| Compound | Symmetry | Case | Method | Result |
|---|---|---|---|---|
| Sr4HfMn5O13 | R3c | - | ML-r2SCAN+U | mean linear thermal expansion at 300 K 10.7 ppm/K |
| Cr1 Ge1 O6 V1 | P4_2nm, #102 | (110) surface | ML-r2SCAN+U | surface energy 0.85 J/m2 |
| Ga1 Pt7 Rb14 Se1 Te28 | P2_1/c, #14 | - | ML-r2SCAN | electronic permittivity by r2SCAN 8.6 |
| Mo7 N12 Na2 | Cm, #8 | - | ML-r2SCAN | formation energy -0.45 eV/atom |